These calculated values have been blurred a little, so none is exact.

When Mn_Al, Mn_Ga or Mn_In at the In0.5Al0.5As/In0.5Ga0.5As(001) interface (incorporated dose: 1.44x10^14 at/cm2) is treated with approximate hybrid DFT (HSE06), the impurity segregation energy (interface minus bulk In0.5Al0.5As) is -0.1 eV.
Approximate hybrid DFT (HSE06) dopant segregation energy (interface minus Ge bulk) for Si in place of Ge at the interface of GaAs on Ge(001) (1.55×10¹⁴ per cm²): about -0.07 eV.
Density functional theory with approximate hybrid DFT (HSE06) puts the dopant segregation energy (interface minus Ge bulk) for substitutional In on Ge or Si sites at the Si0.5Ge0.5/Ge(001) interface (incorporated dose: 1.55x10^14 at/cm2) (remark: the alloy is an ordered stand-in) at about 0.1 eV.
As for the bromine interstitial defect at the interface formed by GaP on the (001) face of silicon (incorporated dose: 1.69x10^14 at/cm2), the impurity segregation energy (interface minus bulk GaP) with approximate hybrid DFT (HSE06) comes out at about -0.5 eV.
For a system consisting of N substituting for Ge or Si at the interface of Ge grown on Si0.25Ge0.75(001) (incorporated dose: 1.59x10^14 at/cm2) (remark: another sort of site lies lower; the alloy is an ordered stand-in), the approximate hybrid DFT (HSE06) dopant segregation energy (interface minus Ge bulk) is about 0.0 eV.
Within approximate DFT (r2SCAN), the impurity segregation energy (interface minus bulk In0.25Ga0.75N) for B_Ga or B_In at the In0.25Ga0.75N/GaN(0001) interface (incorporated dose: 2.85x10^14 at/cm2) comes to about -0.1 eV.
Approximate hybrid DFT (HSE06) | an interstitial chlorine atom at the interface of AlN grown on (0001)-oriented GaN (incorporated dose: 2.85x10^14 at/cm2) | impurity segregation energy (interface minus bulk AlN) | about -0.4 eV
Q: What is the approximate DFT (r2SCAN) dopant segregation energy (interface minus Si bulk) for Si0.5Ge0.5 on (111) Si with Zn substitution for either Ge or Si at the interface (incorporated dose: 0.65x10^14 at/cm2) (remark: the alloy is an ordered stand-in)? A: about -0.5 eV.
If you need the impurity segregation energy (interface minus bulk In0.5Ga0.5As) for Ge_Al, Ge_Ga or Ge_In at the In0.5Al0.5As/In0.5Ga0.5As(001) interface (incorporated dose: 1.44x10^14 at/cm2), approximate hybrid DFT (HSE06) gives -0.1 eV.
Evaluating the impurity segregation energy (interface minus bulk GaAs) for Cd in place of Ga or In at the interface of In0.5Ga0.5P on GaAs(001) (0.78×10¹⁴ per cm²) with approximate DFT (r2SCAN) gives about -0.15 eV.
Entry for an interstitial fluorine atom at the interface of In0.5Al0.5P grown on (001)-oriented In0.5Ga0.5P (incorporated dose: 1.55x10^14 at/cm2): approximate DFT (r2SCAN) impurity segregation energy (interface minus bulk In0.5Ga0.5P) = about -0.66 eV.
Here the impurity segregation energy (interface minus bulk GaN) for Sb replacing N at the interface between AlN and the GaN(0001) substrate (incorporated dose: 2.85x10^14 at/cm2) is given by approximate DFT (r2SCAN) as about 0.1 eV.
